A fitted model's guesses for known or invented materials:

Task: estimate the ML-RPBE result for the (100) surface plane of Ba-Ru-Pd-Bi compound BaRuPdBi2 (P2_1/m).
Answer: adsorption energy of OH by RPBE -0.48 eV

Task: estimate the ML-r2SCAN meta-GGA result for Zr3Nb4Zn12Sb2Au6 (P2_1).
Answer: plasma frequency 2.26 eV

Q: What does ML-r²SCAN with HSE06 band edges give for Li_Zn in zinc orthosilicate (Pnma) (Δμ at the growth limit of lowest defect ΔHf) (remark: further charges may be stable)?
A: The formation energy with Fermi level in mid gap is 0.94 eV.

Task: estimate the ML-r2SCAN meta-GGA result for Ni3B on β-Ga2O3(010).
Answer: interface energy 1.99 J/m²